Properties predicted by machine learning for known or invented materials (not calculations):

formula  symmetry  functional  remark  highest-frequency Γ mode without LO–TO splitting [1/cm]
MnPrSi₂  P2₁/m, no. 11  ML-r2SCAN meta-GGA  without LO-TO splitting  406
Al₈Ni₄Ca  I4/mmm, no. 139  ML-r2SCAN meta-GGA  without LO-TO splitting  397
NpMn4Pb3O16  I4/mmm  ML-r2SCAN+U  without LO-TO splitting  727
Ti₂PtO₆  P-31m, no. 162  ML-r2SCAN meta-GGA  without LO-TO splitting  731
SnSr₂O₄  Cmce, no. 64  ML-r2SCAN meta-GGA  without LO-TO splitting  747
Er₃NaAs₄S₂O₁₃  P-1, no. 2  ML-r2SCAN meta-GGA  without LO-TO splitting  958
FeSiN₂O₂F₂  Pm, no. 6  ML-r2SCAN+rVV10  without LO-TO splitting  2109
Ac2LaB3N6  R-3c  ML-r2SCAN meta-GGA  without LO-TO splitting  1405